Surrogate-model predictions

Crystal; Method; Remark; Result
R-3m RbNdS2(10-14) on R-3m RbNdSe2(10-14); surrogate r2SCAN+rVV10; -; ideal work of separation (W_sep) 0.95 J/m^2
Pnnm CrB4(101) on Fm-3m Co2MnGa(110); surrogate r2SCAN+rVV10; -; ideal work of separation (W_sep) 4.03 J/m^2
P63/mmc Zn(0001) on Fd-3m LuRh2(111); surrogate r2SCAN+rVV10; -; ideal work of separation (W_sep) 3.01 J/m^2
Pbcn Mo2C(010) on Fd-3m HfMo2(111); surrogate r2SCAN+rVV10; -; ideal work of separation (W_sep) 5.34 J/m^2
La(111)/HfSi2(111); surrogate r2SCAN+rVV10; this method has passed no lab check, and failed one on pairs that react; separation work 2.94 J/m^2
K3P(0001) on Xe(111); surrogate r2SCAN+rVV10; -; ideal work of separation (W_sep) 0.15 J/m^2
P4mm BaTiO3(100) on Fm-3m Rb2S(111); surrogate r2SCAN+rVV10; -; ideal work of separation (W_sep) 0.49 J/m^2
LuMg(110) on Pd7Se2(10-1); surrogate r2SCAN+rVV10; -; ideal work of separation (W_sep) 4.05 J/m^2
Hf2Si(211) on TaP(001); surrogate r2SCAN+rVV10; -; ideal work of separation (W_sep) 4.27 J/m^2
Ca(001)/ZrO2-terminated BaZrO3(001); surrogate r2SCAN+rVV10; this method failed a lab check: a work of adhesion's change between two substrates; separation work 1.01 J/m^2
P-3m1 CaMg2As2(10-11) on P-421m BaTe3(100); surrogate r2SCAN+rVV10; -; ideal work of separation (W_sep) 0.49 J/m^2
Y(0001)/Si-terminated RuSi(111); surrogate r2SCAN+rVV10; this method has passed no lab check, and failed one on pairs that react; separation work 3.55 J/m^2